These calculated values have been blurred a little, so none is exact

A nearest-neighbor pair of a V_Si vacancy and P at a Si site in 3C-SiC was studied in approximate HSE06 (remark: P_Si–v_Si can rearrange into a lower defect; v_Si can rearrange into a lower defect), where its association energy for P_Si(+1) + v_Si(-1) → P_Si–v_Si(0) equals 0.45 eV.
A missing Ga atom next to a V_N vacancy in wurtzite GaN (P63mc) was studied in approximate HSE06, where its thermodynamic 0/-1 level above the valence band equals 1.82 eV.
Zr on Ga's site next to interstitial H in monoclinic Ga2O3 was studied in approximate HSE06, where its ε(+2/0) measured down from the conduction band edge equals 1.29 eV.
A complex of nitrogen on the oxygen site and yttrium on the hafnium site in Hf0.5Zr0.5O2 in hafnia's polar orthorhombic form, with Hf and Zr in alternate (001) planes was studied in approximate HSE06 (remark: the host may rearrange around N_O–Y_Hf(+6); N_O–Y_Hf(+6) may not be converged; the host may rearrange around N_O(+5); N_O(+5) may not be converged; the host may rearrange around Y_Hf(+1)), where its binding energy (positive if they attract) (N_O(+5) + Y_Hf(+1) → N_O–Y_Hf(+6)) equals 1.58 eV.
Within approximate HSE06, the 1NN complex of the H_i defect with the Hf monovacancy in polar orthorhombic HfO2 (remark: v_Hf–H_i(-5) may not be converged) is found to have a -3/-5 level below the conduction band minimum of 0.5 eV.
Hf substituting for Al as a nearest neighbour of Ca at a site normally held by Al in α-Al2O3 (R-3c) was studied in approximate HSE06, where its pair binding energy (Ca_Al(0) + Hf_Al(+1) → Ca_Al–Hf_Al(+1)) equals 0.01 eV.
Within approximate HSE06, the F_O-Ge_La complex in hexagonal La2O3 (remark: the host may rearrange around F_O–Ge_La(-2)) is found to have an energy of the 0/-2 transition above the valence band top of 4.33 eV.
The Al vacancy directly beside Zn substituting for Al in wurtzite AlN was studied in approximate HSE06 (remark: Zn_Al–v_Al(-4) may not be converged; Zn_Al–v_Al can rearrange into a lower defect), where its energy of the -3/-4 transition below the conduction band bottom equals 2.15 eV.
Within approximate HSE, vanadium migration by the interstitial mechanism in SnO (P4/nmm) (tetragonal, charge +2, unpaired electrons: 3) is found to have a ΔEm for migration in the (0 0 1) plane of 1.17 eV.
Within approximate HSE06, Al on Zr's site next to interstitial H in monoclinic ZrO2 is found to have a binding energy associated with Al_Zr(0) + H_i(+1) → Al_Zr–H_i(+1) of 0.58 eV.
Within approximate DFT (r2SCAN), interstitial vanadium diffusion in α-quartz SiO₂ (charge state +2, unpaired electrons: 3) is found to have an Em along [0 0 1] of 0.5 eV.
Te on the Si sublattice directly beside a single Al atom replacing Si in diamond cubic Si (Fd-3m) was studied in approximate HSE06, where its binding energy for E_F pinned at the valence band's top equals 1.53 eV.
Within approximate HSE06, As at an In site in zinc-blende InP is found to have a transition level above valence band (+1/0) of 0.58 eV.
A complex of Li at an interstitial site and one Al atom in place of a host Ge atom at nearest-neighbour separation in diamond-cubic Ge (Fd-3m) was studied in approximate HSE06, where its binding energy when E_F lies at the valence band's top equals 0.12 eV.
Within approximate HSE06, germanium substituting for indium beside a germanium atom occupying an indium site in bixbyite In2O3 is found to have a complex binding energy with E_F at mid-gap of -0.9 eV.
Within approximate HSE06, Ar in interstitial configuration in the 0 charge state in rhombohedral LaAlO3 is found to have a migration barrier (in all three dimensions) of 1.2 eV.